Calculated results with some random noise added

{"formula": "4H-SiC", "sg": "P63mc", "case": "Mg on Si's site next to Si on C's site", "xc": "approximate DFT-HSE06", "binding energy (positive if they attract) (Mg_Si(0) + Si_C(0) → Mg_Si–Si_C(0)) [eV]": 1.8}
{"formula": "hafnium(IV) oxide (HfO2)", "sg": "Pca21, #29", "case": "Si_Hf–Mg_Hf", "xc": "approximate DFT-HSE06", "remark": "some electrons of Mg_Hf–Si_Hf(-4) may be the host's own; Mg_Hf–Si_Hf(-4) may not be converged", "binding energy (positive if they attract) (Fermi level at the conduction band's bottom) [eV]": -0.45}